Estimated by a model fitted to DFT

Calculations on the N_Si-Be_i pair in 4H-SiC with ML-HSE06 yield a binding energy for all-neutral constituents of 2.34 eV.
Calculations on lutetium substituting for hafnium paired with a nitrogen interstitial in m-HfO2 with ML-predicted HSE06 (remark: shallow levels aren't counted) yield a thermodynamic charge transition level (+1/0) from the valence band of 2.24 eV.